At the ML-DFT-r2SCAN level, Pt2SeS3 (space group C2/m) (temperature: 300) shows a directionally averaged lattice thermal conductivity κ_l at room temperature for a monoisotopic composition (Peierls–Boltzmann equation, r2SCAN) of 58 W/(m K).
At the ML-DFT-r2SCAN level, ordered CaMg₀.₅Hg₁.₅F₆ (space group No. 11) shows an effective mass of electrons of 0.61 m_e.
According to ML-DFT-r2SCAN, amorphous 53.2ZrO₂-15.6Y₂O₃-31.2HfO₂ (mol%) (remark: a learned potential made the glass) has a static relative permittivity of 21.6.
At the ML-r2SCAN+D3 level, a-Ge₁₆Sb₃₁S₅₃ (remark: a learned potential made the glass) shows a form. energy of -0.17 eV/atom.